Estimates, from a fitted model

compound | ML-estimated lattice constant a [Å]
SrScCoO4 (space group I4/mmm, No. 139) | 4.540
Lu0.14Dy0.86VO4 (space group I4_1/amd, No. 141) | 7.23
Rb3Au2I9 (space group R-3c, No. 167) | 10.34
YbMgFe (space group P-62m, No. 189) | 7.33
Y3ZnN (space group Pm-3m) | 4.653
La3Nb2Ga6 (space group I4/mmm) | 6.206
Mo3Sb6.3Te0.7 (space group Im-3m, No. 229) | 9.64
Sr2Zr4O (space group Fd-3m, No. 227) | 9.41
Ga(HO)3 (space group P63/m) | 8.13
TiFe2Sn0.96In0.04 (space group Fm-3m, No. 225) | 6.112
ZrSnS (space group P4/nmm, No. 129) | 3.804
Mn3HgO (space group Pm-3m, No. 221) | 4.109
Mn2CrNbO6 (space group R3c, No. 161) | 5.375
Tm3PbC (space group Pm-3m, No. 221) | 4.677
CsAu6CI12 (space group R-3) | 12.14
Ta3Ge (space group Pm-3n, No. 223) | 5.061
La3ZnN (space group Pm-3m, No. 221) | 4.882
P7Yb2Pt12 (space group P-6, No. 174) | 9.41
HoCu7.27Ga4.73 (space group I4/mmm, No. 139) | 8.16
Na1.98Rb0.02Ca2Nb3O10 (space group I4/mmm, No. 139) | 3.995
RbMg (space group I41/acd) | 7.57
Ce0.2TiNi0.8P (space group P-62m) | 7.14
TaAl2 (space group Fd-3m, No. 227) | 5.411
NdAl2BNi2 (space group P4/mmm, No. 123) | 4.470
PdNiSn2 (space group Pm-3m, No. 221) | 4.030
TbInRh2 (space group Fm-3m, No. 225) | 6.116
Ce0.24Gd0.76 (space group R-3m, No. 166) | 4.475
As2Cs2O8Sn (space group I4_1/amd, No. 141) | 7.39
Ca2Si7S16 (space group P-4b2, No. 117) | 9.38
K3BTi2O7 (space group P6_3/mmc, No. 194) | 6.91
Sr2Si3Se3 (space group R3, No. 146) | 8.95
BaNa2Zn2O4 (space group P4/nbm, No. 125) | 8.21